La2Ni4GeSb3 [P-4m2] was studied in ML-r2SCAN meta-GGA, where its permittivity at 633 nm (ε2) equals 15.3.
Y<sub>3</sub>Pt<sub>2</sub>Sn<sub>3</sub> [Cmcm, orthorhombic] was studied in ML-r2SCAN meta-GGA, where its permittivity at 633 nm (ε2) equals 16.8.
Within ML-r2SCAN meta-GGA, Ca<sub>2</sub>Pd<sub>3</sub>BSb<sub>4</sub> [P-4m2, tetragonal] is found to have a permittivity at 633 nm (ε2) of 11.9.
Within ML-r2SCAN meta-GGA, Y<sub>4</sub>CuSi<sub>8</sub>AgTe<sub>6</sub> [P2<sub>1</sub>/m, monoclinic] is found to have a permittivity at 633 nm (ε2) of 13.5.
Within ML-r2SCAN meta-GGA, Mg<sub>4</sub>VNi<sub>5</sub> [P4/mmm, tetragonal] is found to have a permittivity at 633 nm (ε2) of 16.1.
Within ML-r2SCAN meta-GGA, Ce<sub>2</sub>TeO<sub>2</sub> [I4/mmm, tetragonal] is found to have a permittivity at 633 nm (ε2) of 1.8.
Within ML-r2SCAN meta-GGA, La<sub>3</sub>Zn<sub>4</sub>Ge<sub>2</sub> [P-62m, hexagonal] is found to have a permittivity at 633 nm (ε2) of 29.1.
Sr6Al9Ir2Ru4 [P4/mmm] was studied in ML-r2SCAN meta-GGA, where its permittivity at 633 nm (ε2) equals 11.8.